Estimates, from a fitted model

Exercise 4. Use the fact that the ML-estimated electron affinity of GeMnSe4Tl2 is 3.9 electron-volts.